Estimated by a model fitted to DFT

YPt2(110) (Fd-3m)/copper germanium selenide (010) (Cc) by ML-estimated r²SCAN+rVV10 (remark: this method failed a lab check: work of separation) -> work of separation 1.78 J m-2
gallium(010) deposited on potassium chloride (110) by ML-estimated r²SCAN+rVV10 (remark: this method failed a lab check: a work of adhesion's change between two substrates) -> work of separation 0.37 J m-2
Ti2GaC(10-10) (P63/mmc)/tantalum monoboride (001) (Cmcm) by ML-estimated r²SCAN+rVV10 -> work of separation 3.06 J m-2
gallium antimonide (111)B (F-43m)/barium triselenide (100) (P-421m) by ML-estimated r²SCAN+rVV10 -> work of separation 1.17 J m-2
palladium(111) deposited on scandium diboride (10−11) by ML-estimated r²SCAN+rVV10 (remark: this method has passed no lab check, and failed one on pairs that react) -> work of separation 3.94 J m-2
strontium zirconate (001) (Pnma)/barium magnesium tungstate (110) (Fm-3m) by ML-estimated r²SCAN+rVV10 -> work of separation 1.3 J m-2
ZrPtGe(001) (Pnma)/cobalt aluminide (110) (Pm-3m) by ML-estimated r²SCAN+rVV10 -> work of separation 3.47 J m-2
molybdenum diboride (10-14) (R-3m)/indium(110) (I4/mmm) by ML-estimated r²SCAN+rVV10 -> work of separation 1.88 J m-2